Surrogate-model predictions

surrogate r2SCAN+rVV10 predicts that LaMg₂ (110) (Fd-3m) deposited on Tb (0001) (P6₃/mmc) has a work of separation of 2.09 J/m².
surrogate r2SCAN+rVV10 predicts that C2/m TaAs2(10-1) on P-62m TaN(10-10) has a work of separation of 2.34 J/m².
surrogate r2SCAN+rVV10 predicts that CuPN₂ (101) (I-42d) deposited on MgO (100) (Fm-3m) has a work of separation of 1.1 J/m².
surrogate r2SCAN+rVV10 predicts that LaCuOSe (100) (P4/nmm) deposited on Li₃TaO₄ (001) (C2/c) has a work of separation of 0.8 J/m².
surrogate r2SCAN+rVV10 predicts that PtCoO₂ (0001) (R-3m) deposited on NiSi (001) (Pnma) has a work of separation of 5.27 J/m².
surrogate r2SCAN+rVV10 predicts that NbN (10-10) (P-6m2) deposited on GaSb (100) (F-43m) (remark: this method failed a lab check: work of separation) has a work of separation of 0.71 J/m².
surrogate r2SCAN+rVV10 gives TaAs (103) (I4₁md) deposited on TiSi (110) (Pnma) a work of separation of 2.33 J/m².
surrogate r2SCAN+rVV10 gives Ge₂ON₂ (100) (Cmc2₁) deposited on SnWO₄ (010) (Pnna) a work of separation of 1.64 J/m².